Properties predicted by machine learning for real and hypothetical materials (not simulated directly).

AlCaSi5Sr2 in P6/mmm was studied in ML-r2SCAN meta-GGA, where its estimated E_gap equals 0.00 eV.
amorphous Si0.82Y0.12Al0.06O1.91 was studied in an ML model of a learned potential, where its volumetric mass density equals 2.53 g/cc.
amorphous As6Ge45S21Si6Te22 was studied in ML-r²SCAN+D3 (remark: a learned potential made the glass), where its estimated band gap excluding tail states equals 1.23 eV.
amorphous Si57B36Al7 oxynitride with 50% N was studied in ML-r²SCAN+rVV10 (remark: a learned potential made the glass), where its formation energy E_f equals -1.83 eV atom⁻¹.
The (010) facet of Be2CdS3 in Fdd2 was studied in ML-r²SCAN+rVV10, where its VBM depth below vacuum equals 6.53 eV.
Within ML-r2SCAN meta-GGA, Cu73P12Si15 glass (remark: a learned potential made the glass) is found to have a formation energy E_f of -0.02 eV atom⁻¹.
Within ML-r²SCAN+U, the (11-20) facet of GePdTe3 in R3m is found to have a surface energy per unit area of 0.37 J/m^2.
monolayer PtS2 on Pd(110) was studied in ML-r²SCAN+rVV10, where its unrelaxed work of separation W_sep equals 1.86 J/m^2.
Within ML-r2SCAN meta-GGA, PdW on amorphous HfO2 with 4.5 O/nm² between them (remark: a learned potential made the glass) is found to have an unrelaxed work of separation of 2.65 J/m^2.
BaCuFeO3 in Pna2_1 was studied in ML-HSE06 hybrid DFT, where its estimated E_gap equals 3.22 eV.
The (111) facet of FeMn2O3 in C2/m (from the bulk band edges) was studied in ML-r²SCAN+U, where its VBM depth below vacuum equals 3.88 eV.
Within ML-r2SCAN meta-GGA, an amorphous SiO2/HfO2 gate stack with 75% Pa–25% Pm oxide dipole layer (remark: a learned potential made the glass; this method failed a lab check; the HfO2 is largely crystalline) is found to have a gate threshold voltage shift of -0.216 V.
The interchange of one Ag atom and one V atom in AgO6P2V in P2/c (charge: 0) was studied in ML-r²SCAN+rVV10, where its formation energy of a close antisite pair equals 1.81 eV.
C3Pd2V4 in C2/m was studied in ML-r2SCAN meta-GGA, where its unscreened plasma frequency equals 3.06 eV.
Cl4GdKY in P1 was studied in ML-HSE06 hybrid DFT, where its estimated E_gap equals 1.16 eV.
green phase Lu211 was studied in ML-HSE06 hybrid DFT, where its estimated E_gap equals 3.71 eV.